crystal; space group; method; result
Ca3Hg3Bi; P6_3/m; ML-r²SCAN; free-carrier plasma frequency 2.82 eV
AgSnPt; P1; ML-r2SCAN, from the Fermi surface; ⟨ωp⟩ 4.77 eV
Mg3Ni4Mn2; C2/m; ML-r²SCAN; free-carrier plasma frequency 4.15 eV
AuSbS; P213; ML-r²SCAN; free-carrier plasma frequency 2.85 eV
CaY2Ag9; R-3m; ML-r²SCAN; free-carrier plasma frequency 4.18 eV
Au4Mo; Cmmm; ML-r²SCAN; free-carrier plasma frequency 5.56 eV
La6Sc8Re2Si6C7; P4mm; ML-r²SCAN; free-carrier plasma frequency 1.63 eV
Zr6Sc4Mn7NiAu3; P-1; ML-r²SCAN; free-carrier plasma frequency 1.57 eV